GaLaB2O6 in P1, triclinic / ML-HSE06, on the structure from r2SCAN+rVV10 / high-frequency dielectric constant (HSE06) 3.33
Hg2Ba2SbAsF2 in P2_1, monoclinic / ML-HSE06 / high-frequency dielectric constant 8.3